Machine-learning estimates, not calculations

{"formula": "NdSb(100) [Fm-3m]/W5Si3(100) [I4/mcm] stack", "xc": "ML-predicted r2SCAN+rVV10", "work of separation [J/m²]": 1.85}
{"formula": "Pm-3m MgPd(100) on R-3m RbHoO2(10-14)", "xc": "ML-predicted r2SCAN+rVV10", "remark": "this method failed a lab check: work of separation", "work of separation [J/m²]": 0.86}
{"formula": "HfGe2(001) [Cmcm]/BaMg2Sb2(10-11) [P-3m1] stack", "xc": "ML-predicted r2SCAN+rVV10", "remark": "this method failed a lab check: work of separation", "work of separation [J/m²]": 1.02}
{"formula": "P42/mnm MnF2(100) on Cmce P(010)", "xc": "ML-predicted r2SCAN+rVV10", "work of separation [J/m²]": 0.28}